Formula  Symmetry  Case  Method  Remark  Ionization energy [eV]
RbDyCdSe3  Cmcm  (010) surface  ML-r²SCAN+rVV10  4f levels left out  3.40
(01-14) K2MnO3 surface  P-3m1  -  ML-DFT (r2SCAN)  -  3.08
(3 1 0) Ba3Ge2MgO8 surface  C2/c  -  ML-DFT (r2SCAN)  -  5.66
(0 1 0) Ca2N3P surface  Cmce  -  ML-DFT (r2SCAN)  -  2.35
(1 1 2) GaInSb2 surface  P-4m2  -  ML-DFT (r2SCAN)  -  4.69
(4 0 1) CaMg5O6 surface  C2/m  -  ML-DFT-PBEsol  -  4.76
(0 1 0) B3CaGaO11Zn2 surface  Cmcm  -  ML-DFT (r2SCAN)  -  6.52
(0 1 1) Ag2BaTe2 surface  P-1  -  ML-r²SCAN+rVV10  -  4.67
(1 1 0) K2SiTe4Zn surface  I-42m  -  ML-r²SCAN+rVV10  -  3.28
(1 1 1) Li8Mo3O13 surface  Fm-3c  -  ML-DFT (r2SCAN)  -  6.62
(1 1 0) GaO6SbTi surface  P4_2nm  -  ML-r²SCAN+U  -  7.96
bismuth niobate (BiNbO4)  P-1  (0 1 0)-oriented surface  ML-DFT (r2SCAN)  -  5.85
calcium phosphide (Ca3P2)  Ia-3  (1 1 1)-oriented surface  ML-r²SCAN+rVV10  -  3.50
Sr2SiSe4  P21  (10-1) surface  ML-DFT (r2SCAN)  -  4.77
(1 1 1) elpasolite CrF6NaRb2 surface  -  -  ML-r²SCAN+U  -  4.23
(1 0 -1) K3O3PSe surface  P2_1/m  -  ML-DFT (r2SCAN)  -  3.96
(3 0 -2) As6Cd2HgSi3 surface  C2  -  ML-DFT (r2SCAN)  -  5.28
(1 0 0) PbPd2S4 surface  Pnma  -  ML-DFT (r2SCAN)  -  4.98
(1 -1 1) Cr6Na6S20Se2Si5 surface  P1  -  ML-DFT (r2SCAN)  -  5.05
(0 0 1) BLiN7 surface  Pnma  -  ML-DFT (r2SCAN)  -  6.43
(10-10) Hf2NiO9Rb2U surface  P-3c1  -  ML-DFT (r2SCAN)  -  4.47
FrAsO2F2  R-3  (10-11) surface  ML-DFT-PBEsol  -  6.64
(0 0 1) Br4SnSr surface  C2/m  -  ML-r²SCAN+rVV10  -  6.65
(1 1 -1) Al3Ba3N5 surface  C2/c  -  ML-DFT (r2SCAN)  -  1.95
copper gallium sulfide (CuGaS2)  I-42d  (1 1 0)-oriented surface  ML-r²SCAN+rVV10  -  5.52
Rb6Cl5F  C2/m  (110) surface  ML-r²SCAN+rVV10  -  6.03
C12H21NO  P-1  (001) surface  ML-DFT (r2SCAN)  -  4.54
(1 2 1) BGeO5P surface  Pna2_1  -  ML-DFT (r2SCAN)  -  6.93
(1 1 1) BaPbSe2 surface  P2_1/c  -  ML-r²SCAN+rVV10  -  4.45
(0 0 1) FMnO surface  P2_1/m  -  ML-r²SCAN+rVV10  -  7.06
(12-32) AlAsSi2 surface  R3m  -  ML-DFT (r2SCAN)  -  5.15
(2-1-16) H2Ni6O9 surface  R-3  -  ML-DFT (r2SCAN)  -  5.14